Values estimated by a neural network for real and hypothetical materials (not calculations).

We ran ML-r²SCAN+rVV10 with HSE06 band edges on Rh(001) on top of InTaO4(010) and found that its electron barrier is 2.00 eV. When Ge25Si15Te60 glass is calculated with ML-r²SCAN+rVV10 (remark: a learned potential made the glass), the Young's modulus is 21.6 GPa. When 55.7Al2O3·36.1WO3·8.2B2O3 glass is calculated with ML-r²SCAN+rVV10 (remark: a learned potential made the glass), the Young's modulus is 96 GPa. We ran ML-r2SCAN on Hf0.64Sr0.19Al0.17O0.69N0.69 glass (remark: a learned potential made the glass) and found that its static dielectric constant is 18.5. When InCa2H7 in P21/c is calculated with ML-r2SCAN, the hole mass is 1.20 m_e. When La4ZnO4TeSe2 in I-4m2 is calculated with ML-r2SCAN, the bulk modulus is 72 GPa. When hexagonal NbGe2(10-10) on hexagonal WS2(0001) is calculated with ML-r²SCAN+rVV10 with HSE06 band edges (remark: this method failed a lab check), the electron barrier is 0.49 eV. When Si0.75Ge0.25/ZnSe on a (001) Ge substrate is calculated with ML-HSE06+SOC (remark: this method failed a lab check), the hole barrier from the first layer into the second is 0.94 eV. We ran ML-HSE06 on the (10-1) surface of Mo6PCl17 in C2 (from the bulk band edges) and found that its ionization energy is 7.00 eV. When CrMgSrNaSi4O12 in C2 is calculated with ML-HSE06, the predicted band gap is 5.23 eV. When Bi2TlY2Gd3O14 in P1 is calculated with ML-r2SCAN (remark: without LO-TO splitting), the highest zone-center phonon is 643 cm⁻¹. We ran ML-r²SCAN+rVV10 on HfO2(011) (Pbca) covered by trigonal Ge2Sb2Te5(0001) (remark: this method failed a lab check) and found that its work of separation is 0.46 J/m². We ran ML-r²SCAN+rVV10 on orthorhombic La3TaO7(001) covered by rhombohedral SrSn2As2(0001) (remark: this method failed a lab check) and found that its work of separation is 0.55 J/m². When LiPH2Se2 in C2/m is calculated with ML-r²SCAN+rVV10, the hole mass is 1.06 m_e. We ran ML-r²SCAN+rVV10 on C/N site exchange in copper(I) dicyanamide in Cmcm (charge: 0) and found that its energy to exchange two nearby atoms is 1.78 eV. We ran ML-HSE06+SOC on MgO/Mg0.3125Zn0.6875O on ZnO(10−10) (remark: this method failed a lab check) and found that its hole barrier from the first layer into the second is -0.51 eV.